Estimates for ideal, clean interfaces

surrogate r2SCAN+rVV10 gives Ir(111) on Ti2N(111) (anti-rutile structure) (remark: this method has passed no lab check, and failed one on pairs that react) a W_sep of 4.5 J m-2.